Surrogate-model predictions

Within estimated r2SCAN+rVV10, the tetragonal TaO$_{2}$(100)/layered LiNbO$_{2}$(0001) interface (remark: this method failed a lab check: work of separation) is found to have a work of separation of 1.15 J m⁻².
the orthorhombic Y$_{3}$Ge$_{4}$(001)/tetragonal MoO$_{2}$(100) interface was studied in estimated r2SCAN+rVV10, where its work of separation equals 1.8 J m⁻².
Within estimated r2SCAN+rVV10, the bcc Na(110)/cubic CaS(100) interface (remark: this method failed a lab check: work of separation) is found to have a work of separation of 0.28 J m⁻².
the tetragonal PdHg(110)/cubic Laves phase YNi$_{2}$(111) interface was studied in estimated r2SCAN+rVV10, where its work of separation equals 2.83 J m⁻².
the AlB2-type YSi$_{2}$(10$\bar{1}$0)/monoclinic Pt$_{5}$Se$_{4}$(001) interface was studied in estimated r2SCAN+rVV10, where its work of separation equals 1.65 J m⁻².
Within estimated r2SCAN+rVV10, the hexagonal Nd(0001)/monoclinic ZrO$_{2}$(110) interface (remark: this method failed a lab check: work of separation) is found to have a work of separation of 1.65 J m⁻².
the anti-ThCr2Si2-type Gd$_{2}$BiO$_{2}$(101)/monoclinic As$_{2}$Te$_{3}$(001) interface was studied in estimated r2SCAN+rVV10 (remark: this method failed a lab check: work of separation), where its work of separation equals 0.97 J m⁻².
Within estimated r2SCAN+rVV10, the cubic Mo$_{3}$Ge(100)/ε-Cu$_{15}$Si$_{4}$(100) interface is found to have a work of separation of 3.84 J m⁻².
the cubic CoAl(110)/orthorhombic LaScO$_{3}$(100) interface was studied in estimated r2SCAN+rVV10 (remark: this method failed a lab check: work of separation), where its work of separation equals 1.41 J m⁻².
Within estimated r2SCAN+rVV10, the Fe(110)/zircon-type YVO$_{4}$(110) interface (remark: this method failed a lab check: a work of adhesion's change between two substrates) is found to have a work of separation of 1.47 J m⁻².
Within estimated r2SCAN+rVV10, the sodalite-type Ca$_{4}$Al$_{6}$O$_{13}$(100)/cubic KCl(100) interface is found to have a work of separation of 0.63 J m⁻².
the cubic LaZn(111)/hexagonal BN(0001) interface was studied in estimated r2SCAN+rVV10 (remark: this method failed a lab check: work of separation), where its work of separation equals 0.37 J m⁻².